Estimates, from a fitted model

For each compound: ML-estimated static dielectric constant; ML-estimated formation enthalpy [eV/atom]
MnOsMoO₆ | 19.2 -1.69
Ti₅NiBi₂O₁₄ | 67 -2.62
TbTaSnO6 | 20.0 -3.01
P-1 CuP₂F₁₂ | 3.71 -2.59
SrTaPO₂ | 41.7 -2.52
TlP₄O₁₀ | 7.8 -2.23
CuZrNb₂O₈ | 29.1 -2.75
BaGaSiO4(OH) | 9.7 -2.69
TlZr0.49Ti0.51O3 | 137 -2.48
DyZrTaO₆ | 25.4 -3.61
SrSc₂Se₄ | 17.0 -2.04
Ba₂LaTaO₆ | 39.7 -3.41
SrTi2BeO6 | 328 -3.33
Ca₅AsP₃O₁₅ | 9.9 -3.04
LuNbTiO₆ | 24.4 -3.34
Mn2Al2HBr3O13 | 7.3 -1.44
TbAg₃O₃ | 12.9 -1.50
K₂Ta₂PbO₇ | 81 -2.63
(NH₄)₂S₂O₇ | 4.81 -0.95
sodium orthotantalate | 10.7 -2.55
Sr₃ZnO₄ | 13.1 -2.74
Zn₀.₇₃₅Hg₀.₂₄₅Fe₂.₀₁S₄ | 15.6 -0.62
YbTiNbO₆ | 27.2 -3.36
Ba2CdGe2O7 | 9.5 -2.42